Q: What does an ML model of the study of a defect (r2SCAN, against HSE06's band edges) give for H<sub>i</sub> in indium aluminum oxide InAlO<sub>3</sub> [R3c, rhombohedral] (remark: further charges may be stable)?
A: The mid-gap defect formation energy in the most favourable chemical-potential limit is 0.4 eV.

Q: What does ML-r2SCAN with HSE06 band edges give for V<sub>Ti</sub> in magnesium titanium oxide MgTi<sub>2</sub>O<sub>5</sub> [Cmcm, orthorhombic] (in the growth that favours it most) (remark: further charges may be stable)?
A: The formation energy with the Fermi level at midgap is 5.2 eV.

Q: What does ML-r2SCAN with HSE06 band edges give for Te vacancy in Cu2MgSnTe2S2 [C2] (in the growth that favours it most) (remark: further charges may be stable)?
A: The formation energy with the Fermi level at midgap is 1.3 eV.

Task: estimate the ML-r2SCAN with HSE06 band edges result for vanadium incorporated on the aluminum sublattice in aluminum nitride AlN [P6<sub>3</sub>mc, hexagonal] (in the growth that favours it most) (remark: further charges may be stable).
Answer: formation energy with the Fermi level at midgap 1.6 eV

Q: What does ML-r2SCAN with HSE06 band edges give for V<sub>O</sub> in thulium molybdenum oxide TmMoO<sub>4</sub> [P-1, triclinic] (in the growth that favours it most) (remark: further charges may be stable)?
A: The formation energy with the Fermi level at midgap is 1.8 eV.

Q: What does an ML model of the study of a defect (r2SCAN+rVV10, against HSE06's band edges) give for Sn<sub>Tl</sub> in thallium aluminum telluride TlAlTe<sub>2</sub> [I-42d, tetragonal] (remark: further charges may be stable)?
A: The mid-gap defect formation energy in the most favourable chemical-potential limit is 0.7 eV.

Q: What does ML-r2SCAN with HSE06 band edges give for interstitial Cu in Cu3SbS3 [Pnma] (in the growth that favours it most) (remark: further charges may be stable)?
A: The formation energy with the Fermi level at midgap is 1.0 eV.

Task: estimate the ML-r2SCAN+rVV10 with HSE06 band edges result for Te vacancy in Cd5Hg5Te8SeS [P-1] (in the growth that favours it most) (remark: further charges may be stable).
Answer: formation energy with the Fermi level at midgap 1.2 eV

Task: estimate the ML-r2SCAN with HSE06 band edges result for Bi<sub>V</sub> in bismuth vanadium oxide Bi<sub>9</sub>VO<sub>16</sub> [P-4, tetragonal] (in the growth that favours it most) (remark: further charges may be stable).
Answer: formation energy with the Fermi level at midgap 1.0 eV

Q: What does ML-r2SCAN with HSE06 band edges give for F<sub>O</sub> in hafnium titanium oxide Hf<sub>3</sub>TiO<sub>8</sub> [I-42m, tetragonal] (in the growth that favours it most) (remark: further charges may be stable)?
A: The formation energy with the Fermi level at midgap is -0.9 eV.

Q: What does an ML model of the study of a defect (r2SCAN+rVV10, against HSE06's band edges) give for P on Te's site in MgZnTe2 [P-4m2] (remark: further charges may be stable)?
A: The mid-gap defect formation energy in the most favourable chemical-potential limit is 0.5 eV.

Q: What does ML-r2SCAN with HSE06 band edges give for N<sub>O</sub> in titanium niobium oxide TiNb<sub>3</sub>O<sub>6</sub> [R-3, rhombohedral] (in the growth that favours it most) (remark: further charges may be stable)?
A: The formation energy with the Fermi level at midgap is 0.9 eV.

Q: What does ML-r2SCAN with HSE06 band edges give for Mg on In's site in In2UO6 [P321] (in the growth that favours it most) (remark: further charges may be stable)?
A: The formation energy with the Fermi level at midgap is 0.8 eV.

Task: estimate the ML-r2SCAN with HSE06 band edges result for Sn<sub>i</sub> in thulium tin sulfide Tm<sub>2</sub>SnS<sub>4</sub> [Fd-3m, cubic] (in the growth that favours it most) (remark: further charges may be stable).
Answer: formation energy with the Fermi level at midgap 1.9 eV

Task: estimate the ML-r2SCAN with HSE06 band edges result for interstitial H in Lu2SiO5 [C2/c] (in the growth that favours it most) (remark: further charges may be stable).
Answer: formation energy with the Fermi level at midgap 1.0 eV

Task: estimate the ML-r2SCAN with HSE06 band edges result for V<sub>Zn</sub> in zinc hafnium oxide ZnHf<sub>2</sub>O<sub>5</sub> [Cmcm, orthorhombic] (in the growth that favours it most) (remark: further charges may be stable).
Answer: formation energy with the Fermi level at midgap 1.1 eV

Q: What does ML-r2SCAN with HSE06 band edges give for Sr<sub>Ca</sub> in strontium calcium scandium oxide SrCaSc<sub>2</sub>O<sub>5</sub> [P2<sub>1</sub>, monoclinic] (in the growth that favours it most) (remark: further charges may be stable)?
A: The formation energy with the Fermi level at midgap is 0.1 eV.

Q: What does ML-r2SCAN with HSE06 band edges give for Ba on K's site in KH4F5 [I41/a] (in the growth that favours it most) (remark: further charges may be stable)?
A: The formation energy with the Fermi level at midgap is 0.4 eV.

Q: What does ML-r2SCAN with HSE06 band edges give for K<sub>Ba</sub> in Ba<sub>3</sub>(AsO<sub>4</sub>)<sub>2</sub> [R-3m, rhombohedral] (in the growth that favours it most) (remark: further charges may be stable)?
A: The formation energy with the Fermi level at midgap is -0.8 eV.

Task: estimate the ML-r2SCAN with HSE06 band edges result for V on Na's site in Na8V2GeSe8S3 [R3] (in the growth that favours it most) (remark: further charges may be stable).
Answer: formation energy with the Fermi level at midgap 1.3 eV

Task: estimate the ML-r2SCAN with HSE06 band edges result for N<sub>O</sub> in barium uranium aluminum oxide Ba<sub>3</sub>UAl<sub>14</sub>O<sub>27</sub> [P2<sub>1</sub>, monoclinic] (in the growth that favours it most) (remark: further charges may be stable).
Answer: formation energy with the Fermi level at midgap 2.9 eV

Task: estimate the ML-r2SCAN with HSE06 band edges result for Ti<sub>Ta</sub> in TaO(AsO<sub>4</sub>) [P4/n, tetragonal] (in the growth that favours it most) (remark: further charges may be stable).
Answer: formation energy with the Fermi level at midgap 0.7 eV

Q: What does ML-r2SCAN with HSE06 band edges give for Fe on Zn's site in ZnS [F-43m] (in the growth that favours it most) (remark: further charges may be stable)?
A: The formation energy with the Fermi level at midgap is 0.3 eV.

Q: What does an ML model of the study of a defect (r2SCAN, against HSE06's band edges) give for C<sub>i</sub> in yttrium molybdenum oxide Y<sub>2</sub>Mo<sub>2</sub>O<sub>9</sub> [P-1, triclinic] (remark: further charges may be stable)?
A: The mid-gap defect formation energy in the most favourable chemical-potential limit is 0.7 eV.